Values estimated by a neural network for materials that may not exist (not first-principles results)

Calculations on Ba6TeSe3S2 (C2/m) with ML-r2SCAN+rVV10 yield an E_f of -2.35 eV per atom.
Calculations on NbRh5Ge (P4/mmm) with ML-r²SCAN yield an E_f of -0.48 eV per atom.
With ML-r²SCAN, we obtain for Sc5Ti5Co5Ni3Rh2 (F-43m) an E_f of -0.48 eV per atom.
Calculations on KSb2O4(AsO4) (P2) with ML-r²SCAN yield an E_f of -1.54 eV per atom.
With ML-r2SCAN+rVV10, we obtain for BaY6Se2N3F4 (Cmmm) an E_f of -2.76 eV per atom.
With ML-r2SCAN+rVV10, we obtain for Si2BO4N (P6_3/m) an E_f of -2.52 eV per atom.
With ML-r²SCAN, we obtain for Sc2Fe14Si2NiN2 (R-3m) an E_f of -0.28 eV per atom.
Calculations on Gd2Zr3HgPb3O13 (P-1) with ML-r²SCAN yield an E_f of -2.73 eV per atom.